ML-r²SCAN gives the interface between Hf3Sn and amorphous SiO2 (remark: a learned potential made the glass) an unrelaxed work of adhesion of 1.32 J m-2.
ML-r²SCAN predicts that the interface between AlZn and amorphous ZrO2, interfacial oxygen 2 nm⁻² (remark: a learned potential made the glass) has an unrelaxed work of adhesion of 2.78 J m-2.
ML-r²SCAN gives Ca3Ru on amorphous ZrO2 (remark: a learned potential made the glass) an unrelaxed work of adhesion of 3.11 J m-2.
ML-r²SCAN predicts that the interface between Bi and amorphous ZrO2 (remark: a learned potential made the glass) has an unrelaxed work of adhesion of 0.17 J m-2.
ML-r²SCAN gives the interface between Fe3Os and amorphous Al2O3, interfacial oxygen 2 nm⁻² (remark: a learned potential made the glass) an unrelaxed work of adhesion of 1.91 J m-2.
ML-r²SCAN gives the interface between crystalline TaZrN2 and amorphous HfO2 (remark: a learned potential made the glass) an unrelaxed work of adhesion of 1.23 J m-2.
ML-r²SCAN gives Sb3La on amorphous ZrO2 (remark: a learned potential made the glass) an unrelaxed work of adhesion of 1.45 J m-2.
ML-r²SCAN predicts that the interface between largely disordered ZrW and amorphous Al2O3, interfacial oxygen 7 nm⁻² (remark: a learned potential made the glass) has an unrelaxed work of adhesion of 2.75 J m-2.